Approximate values from a learned model for real and hypothetical materials.

compound & space group & method & remark & ω$_{max}$(Γ) [1/cm] \\
\hline
Bi$_{5}$Ta$_{2}$Sb$_{3}$O$_{20}$ & Fmm2 & ML-HSE06 & without LO-TO splitting & 897 \\